Estimates for ideal, clean interfaces

Formula	Theory	Remark	Result
cubic TaN(100)/TlInTe₂(211)	ML-estimated r2SCAN+rVV10	this method failed a lab check: work of separation	interface separation energy 1 J/m^2
CuAl₂(110)/hexagonal C(0001)	ML-estimated r2SCAN+rVV10	-	interface separation energy 0.4 J/m^2
TiSi₂(010) (Cmcm)/ThOSe(001)	ML-estimated r2SCAN+rVV10	this method failed a lab check: work of separation	interface separation energy 1 J/m^2
Zr₂Si(001)/InGaO₃(101̄2)	ML-estimated r2SCAN+rVV10	this method failed a lab check: work of separation	interface separation energy 4.6 J/m^2
Zr₂Se(010)/KDyS₂(0001)	ML-estimated r2SCAN+rVV10	this method failed a lab check: work of separation	interface separation energy 0.3 J/m^2
La(111) on V-ended V2AlC(0001) (211 MAX structure)	ML-estimated r2SCAN+rVV10	this method has passed no lab check, and failed one on pairs that react	work of interfacial separation per unit area 3 J/m^2
KSmS₂(0001)/TiS₂(0001)	ML-estimated r2SCAN+rVV10	-	interface separation energy 0.4 J/m^2
YB₂(101̄0)/SiTe₂(101̄0)	ML-estimated r2SCAN+rVV10	-	interface separation energy 2.8 J/m^2
Rh(111)/Ca-terminated orthorhombic perovskite-structured CaSnO₃(010) interface	ML-estimated r2SCAN+rVV10	this method failed a lab check: a work of adhesion's change between two substrates	work of interfacial separation per unit area 1.3 J/m^2
Fe₃Si(110)/Mg₂Si(111)	ML-estimated r2SCAN+rVV10	this method failed a lab check: work of separation	interface separation energy 1.7 J/m^2
BiO₂(100)/CaO(100)	ML-estimated r2SCAN+rVV10	-	interface separation energy 0.5 J/m^2
I4/mcm Nb5Ge3(211) on Im-3m Li(110)	ML-estimated r2SCAN+rVV10	-	interface separation energy 2 J/m^2
Sb₂Se₃(100)/PtP₂(110)	ML-estimated r2SCAN+rVV10	-	interface separation energy 0.9 J/m^2
Au(111)/trigonal GeO₂(101̄0)	ML-estimated r2SCAN+rVV10	this method failed a lab check: work of separation	interface separation energy 1.5 J/m^2
P63/mcm Sc5Ge3(0001) on I4/mcm Ta2Ni(211)	ML-estimated r2SCAN+rVV10	-	interface separation energy 3.5 J/m^2